Machine-learning estimates, not calculations

α-quartz SiO₂ (P3₂21), Ag replacing Si next to B replacing Si by ML-estimated HSE06 (remark: shallow levels aren't counted) -> E(-2/-1) - E_VBM 3.08 eV
m-HfO₂, Be replacing Hf next to a native Hf interstitial by ML-predicted HSE06 (remark: shallow levels aren't counted) -> E(+1/+2) - E_VBM 4.15 eV
theta-Al2O3 (C2/m), C on O's site next to Sr on Al's site by ML-estimated HSE06 (remark: shallow levels aren't counted) -> E(-2/-1) - E_VBM 4.66 eV
4H-SiC (P6₃mc), Bi replacing Si next to Pd replacing Si by ML-predicted HSE06 (remark: shallow levels aren't counted) -> E(-3/-1) - E_VBM 3.04 eV
MgO, Cd replacing Mg next to Te replacing O by ML-estimated HSE06 (remark: shallow levels aren't counted) -> E(0/+1) - E_VBM 1.65 eV
monoclinic InGaZnO₄ (P2/m), K replacing Zn next to Mn replacing Ga, alloy in an ordered configuration by ML-HSE06 (remark: shallow levels aren't counted) -> E(+1/+2) - E_VBM 0.11 eV
HfSiO4 (I41/amd), In on Si's site next to N on O's site by estimated HSE06 (remark: shallow levels aren't counted) -> E(+2/+3) - E_VBM 1.47 eV
zinc-blende Si₀.₅Ge₀.₅ (F4̄3m), Ga replacing Si next to S replacing Si, alloy in an ordered configuration by ML-estimated HSE06 (remark: shallow levels aren't counted) -> E(0/+1) - E_VBM 0.73 eV
sinoite (Si₂N₂O), N-site vacancy next to an interstitial vanadium atom by ML-estimated HSE06 (remark: shallow levels aren't counted) -> E(0/+1) - E_VBM 3.36 eV
2H-WSe₂, Sr replacing W next to Ta replacing W by ML-estimated HSE06 (remark: shallow levels aren't counted) -> E(-3/-2) - E_VBM 1.33 eV
monoclinic ZrO2 (P21/c), Ba on Zr's site next to Mn on Zr's site by ML-predicted HSE06 (remark: shallow levels aren't counted) -> E(-1/0) - E_VBM 1.71 eV
AlN, Ga replacing N next to Ti replacing Al by ML-HSE06 (remark: shallow levels aren't counted) -> E(+1/+2) - E_VBM 1.56 eV